Estimates for ideal, clean interfaces

ML-estimated r²SCAN+rVV10 gives cubic RuAl(100) on spinel MgIn₂S₄(100) (remark: this method failed a lab check: work of separation) a work of separation of 2.9 J/m². ML-estimated r²SCAN+rVV10 gives Pb(111)/KCl(001) (remark: this method failed a lab check: a work of adhesion's change between two substrates) a work of separation of 0.2 J/m². ML-estimated r²SCAN+rVV10 predicts that rock-salt NdS(100) on rock-salt NaI(100) (remark: this method failed a lab check: work of separation) has a work of separation of 0.3 J/m². ML-estimated r²SCAN+rVV10 gives Pm-3m Ti3InN(100) on Pnma SrNbO3(010) a work of separation of 4 J/m². ML-estimated r²SCAN+rVV10 predicts that C15 YRh₂(111) on hexagonal ZrB₂(101̄1) has a work of separation of 3.6 J/m². ML-estimated r²SCAN+rVV10 gives orthorhombic BaAg₂(011) on rhombohedral Zr₃O(0001) a work of separation of 1.9 J/m². ML-estimated r²SCAN+rVV10 gives Pnma Ru4Si3(001) on Pm-3m Pd3Sn(100) a work of separation of 3.7 J/m². ML-estimated r²SCAN+rVV10 predicts that P-6m2 ZrTe(11-20) on R-3m Sb(01-15) has a work of separation of 1.1 J/m². ML-estimated r²SCAN+rVV10 gives trigonal Ta₂C(0001) on trigonal SrZn₂P₂(0001) (remark: this method failed a lab check: work of separation) a work of separation of 2.6 J/m². ML-estimated r²SCAN+rVV10 predicts that tetragonal BaTiO₃(100) on cubic MgSe₂(100) has a work of separation of 0.7 J/m². ML-estimated r²SCAN+rVV10 gives tetragonal FePt(101) on cubic TaN(100) a work of separation of 3.2 J/m². ML-estimated r²SCAN+rVV10 gives Ca(111) on MoC(10−11) (tungsten carbide structure) (remark: this method has passed no lab check, and failed one on pairs that react) a work of separation of 2.3 J/m².